Estimates from a network trained on simulations for possibly hypothetical materials (not first-principles results).

Compound & Symmetry & Theory & Average interband dielectric loss factor ε″ over the 800–2500 nm band \\
\hline
Mg$_{2}$Pt$_{3}$Y & P6$_{3}$/mmc, no. 194 & ML-r²SCAN & 41.5 \\
NiMnCu$_{2}$ & Fm$\bar{3}$m, no. 225 & ML-r²SCAN & 14.5 \\
Bi$_{4}$LiY$_{2}$ & P$\bar{4}$m2, no. 115 & ML-r²SCAN+rVV10 & 19.5 \\
CeSc$_3$Ti$_6$CoGe$_9$ & #139 & ML-r²SCAN & 33.5 \\
YbNi & Cmcm & ML-r²SCAN & 39.8 \\
SnPt$_{3}$Ca & I4mm, no. 107 & ML-r²SCAN & 36.9 \\
Rh$_{10}$Ga$_{2}$Ti$_{2}$Mg$_{3}$Y$_{15}$ & I4/mcm, no. 140 & ML-r²SCAN & 39.1 \\
TmY$_{14}$Si$_{7}$Te$_{9}$ & R$\bar{3}$m, no. 166 & ML-r²SCAN+rVV10 & 8.3 \\
Pt$_{4}$Ni$_{4}$Mn & I4/mmm, no. 139 & ML-r²SCAN & 45.8 \\
InBiMo$_{2}$ & Imm2, no. 44 & ML-r²SCAN & 30.8 \\
AlRu$_{3}$Sc$_{4}$ & R$\bar{3}$m, no. 166 & ML-r²SCAN & 43.4 \\
TlAg6V5F36 & C2/m & ML-r²SCAN & 0.9 \\
Al$_{8}$Au$_{5}$La$_{2}$Si$_{2}$ & Cmmm, no. 65 & ML-r²SCAN & 37.0 \\
Pd$_{4}$Ca$_{3}$As$_{4}$ & I$\bar{4}$2m, no. 121 & ML-r²SCAN+rVV10 & 19.6 \\
Ba4ZnSb & P4/mmm & ML-r²SCAN+rVV10 & 14.4 \\
CuGaTa$_{3}$ & I4mm, no. 107 & ML-r²SCAN & 32.6 \\